Estimates for ideal, clean interfaces

We ran ML-estimated r²SCAN+rVV10 on Pnnm NiSb2(010) on P2/c ScNbO4(110) (remark: this method failed a lab check: work of separation) and found that its work per unit area to separate the interface into two free surfaces is 0.5 J m⁻².

When Pm-3n Nb3Sn(111) on R-3 ScCl3(0001) is calculated with ML-estimated r²SCAN+rVV10 (remark: this method failed a lab check: work of separation), the work per unit area to separate the interface into two free surfaces is 0.5 J m⁻².

When the CoSn(10-10)/ZrTe(10-10) interface is calculated with ML-estimated r²SCAN+rVV10, the work per unit area to separate the interface into two free surfaces is 1.2 J m⁻².

We ran ML-estimated r²SCAN+rVV10 on Na(110)/In2O3(01−12) (corundum type) (remark: this method failed a lab check: a work of adhesion's change between two substrates) and found that its reversible work per unit area to separate the interface into two free surfaces is 1.3 J m⁻².

We ran ML-estimated r²SCAN+rVV10 on Pm-3m BaNbO3(100) on Fm-3m ThP(100) and found that its work per unit area to separate the interface into two free surfaces is 2.4 J m⁻².

We ran ML-estimated r²SCAN+rVV10 on Cmc21 K2S3(010) on F-43m BN(110) and found that its work per unit area to separate the interface into two free surfaces is 0.5 J m⁻².

When the Ni3P(100)/SrHg(100) interface is calculated with ML-estimated r²SCAN+rVV10, the work per unit area to separate the interface into two free surfaces is 2.4 J m⁻².

When P63/mcm Zr5Si3(10-10) on P21/c Pb2O3(100) is calculated with ML-estimated r²SCAN+rVV10 (remark: this method failed a lab check: work of separation), the work per unit area to separate the interface into two free surfaces is 3.9 J m⁻².

We ran ML-estimated r²SCAN+rVV10 on the TaSi2(0001)/Ga(111) interface and found that its work per unit area to separate the interface into two free surfaces is 2.4 J m⁻².

We ran ML-estimated r²SCAN+rVV10 on the Mo2N(101)/TaN(11-20) (P-62m) interface and found that its work per unit area to separate the interface into two free surfaces is 3.7 J m⁻².

We ran ML-estimated r²SCAN+rVV10 on the hexagonal NbN(10-10)/ZnCr2O4(100) interface (remark: this method failed a lab check: work of separation) and found that its work per unit area to separate the interface into two free surfaces is 1.8 J m⁻².

When the PrOI(001)/Cu3NbSe4(100) interface is calculated with ML-estimated r²SCAN+rVV10, the work per unit area to separate the interface into two free surfaces is 0.4 J m⁻².